Formula	Space group	Method	CBM effective mass [m_0]
Cs$_{2}$AgI$_{3}$	#62	ML-r²SCAN+rVV10	0.3
NaMg$_{2}$GaTe$_{4}$	#31	ML-r²SCAN+rVV10	0.4
MgCrTiO$_{6}$	#102	ML-r²SCAN+U	2.7
SrCo4O8	C2/m	ML-r²SCAN+U	8
Na$_{2}$EuB$_{2}$PbI$_{2}$Br$_{10}$	#15	ML-r²SCAN+rVV10	1.2
Ba$_{7}$H$_{6}$AgAtO$_{2}$	#33	ML-r²SCAN+rVV10	1.6
Rb$_{3}$Li$_{4}$TlCo$_{6}$W$_{4}$O$_{22}$	#1	ML-r²SCAN+U	8
calcium nitride	#60	ML-r2SCAN meta-GGA	0.3
BGaCl$_{6}$	#148	ML-r2SCAN meta-GGA	1.0
Rb$_{3}$SrPaSnSe$_{6}$	#12	ML-r²SCAN+rVV10	19
KRb3Cu2As2	Pm	ML-r²SCAN+rVV10	0.4
Fr$_{3}$K$_{3}$MoW$_{2}$S$_{12}$	#2	ML-r²SCAN+rVV10	4
Nb4MoO12	P1	ML-r²SCAN+U	1.6
Mg$_{5}$O$_{6}$	#14	ML-r²SCAN+rVV10, without spin-orbit coupling, over all directions	1.1
Ba$_{2}$Sr$_{4}$Zn$_{3}$Sb$_{6}$	#143	ML-r²SCAN+rVV10	0.3
Sr2NiFe10Si2O22	P-3m1	ML-r²SCAN+U	5